Learned estimates of DFT results (not calculations):

## DyTaO4 (space group C2/c)
ML-r²SCAN results
remark: without LO-TO splitting
highest zone-center phonon frequency: 813 cm-1

## BaCa$_{7}$Ac$_{8}$Ga$_{8}$Ti$_{8}$O$_{48}$ (space group F-43m)
ML-PBE0 results
remark: without LO-TO splitting
highest zone-center phonon frequency: 803 cm-1

## Zn$_{3}$Hg$_{3}$Se$_{4}$S$_{2}$ (space group Pmn2$_{1}$)
ML-r²SCAN+rVV10 results
remark: without LO-TO splitting
highest zone-center phonon frequency: 299 cm-1

## RbBiWO$_{6}$ (space group P-1)
ML-r²SCAN+rVV10 results
remark: without LO-TO splitting
highest zone-center phonon frequency: 830 cm-1

## Mg4In7SnS6O8 (space group Pmmm)
ML-r²SCAN results
remark: without LO-TO splitting
highest zone-center phonon frequency: 564 cm-1

## Na$_{3}$Co(CO$_{3}$)(PO$_{4}$) (space group P2$_{1}$)
ML-r²SCAN+U results
remark: without LO-TO splitting
highest zone-center phonon frequency: 1550 cm-1

## HfZr$_{16}$Ga$_{3}$Bi$_{3}$As (space group P-6)
ML-r²SCAN results
remark: without LO-TO splitting
highest zone-center phonon frequency: 242 cm-1

## HfCN (space group C2/m)
ML-r²SCAN results
remark: without LO-TO splitting
highest zone-center phonon frequency: 2093 cm-1

## Tl$_{2}$Al$_{2}$Si$_{3}$O$_{10}$·2H$_{2}$O (space group Fdd2)
ML-r²SCAN results
remark: without LO-TO splitting
highest zone-center phonon frequency: 3536 cm-1

## Y4Cu4O4W3S (space group Cmmm)
ML-r²SCAN results
remark: without LO-TO splitting
highest zone-center phonon frequency: 571 cm-1

## Sr$_{2}$Sb$_{2}$O$_{5}$ (space group P2$_{1}$/c)
ML-r²SCAN results
remark: without LO-TO splitting
highest zone-center phonon frequency: 693 cm-1

## Mg10Ti5Al3Zn2 (space group P6mm)
ML-r²SCAN results
remark: without LO-TO splitting
highest zone-center phonon frequency: 356 cm-1